formula; space group; method; single-crystal elastic constant C12 [GPa]
SrLa4Mg3Al6Pd12; P4/mmm; ML-DFT (r2SCAN); 68
hexagonal AlNb6Hf6SbN2; P-6m2; ML-DFT (r2SCAN); 121